Estimated by a model fitted to DFT

crystal	space group	system	theory	remark	result
AlAs	-	diffusion of interstitial Br, +3 charge state	ML-r²SCAN	-	migration barrier 1.65 eV
AlN	-	complex formed by an interstitial Cr atom and S substituting for N	estimated HSE	shallow levels aren't counted	transition level above valence band (+2/+1) 2.99 eV
zinc-blende GaP	F-43m	Ba on Ga's site next to Zn on Ga's site	ML-estimated HSE	-	binding energy (positive if they attract) (Ba_Ga(+1) + Zn_Ga(-1) + h⁺ → Ba_Ga–Zn_Ga(+1)) 0.61 eV
HfO2	No. 29	complex formed by an O interstitial and an interstitial Fe atom	ML-HSE	-	binding energy (positive if they attract) (Fe_i(-2) + O_i(-2) → Fe_i–O_i(-4)) 0.22 eV
monoclinic ZrO2	-	diffusion of interstitial Lu, +1 charge state	surrogate r²SCAN	-	migration barrier 2.38 eV
diamond-cubic Ge	Fd-3m	In on Ge's site next to interstitial Mn	ML-estimated HSE	shallow levels aren't counted	transition level above valence band (+1/0) 0.55 eV
α-SnO	No. 129	complex formed by an interstitial Cl atom and In substituting for Sn	ML-estimated HSE	-	binding energy (positive if they attract) (between neutral defects) 1.11 eV
rock-salt TaC	-	vacancy-mediated Sn diffusion on the C sublattice	ML-predicted r²SCAN	-	migration barrier 5.11 eV
zinc-blende InP	F-43m	Ti on In's site next to a vacancy of In	ML-predicted HSE	-	binding energy (positive if they attract) (Ti_In(+1) + v_In(-2) → Ti_In–v_In(-1)) 0.81 eV
ordered zinc-blende Si0.5Ge0.5	-	diffusion of interstitial Ni, neutral	surrogate HSE	-	migration barrier 0.47 eV
GaAs	-	complex formed by Zr substituting for Ga and S substituting for As	ML-HSE	-	binding energy (positive if they attract) (S_As(+1) + Zr_Ga(+1) → S_As–Zr_Ga(+2)) -0.3 eV
ZnO	P63mc	H migration by the interstitial mechanism, wurtzite, charge -1	estimated r²SCAN	-	migration barrier 1.05 eV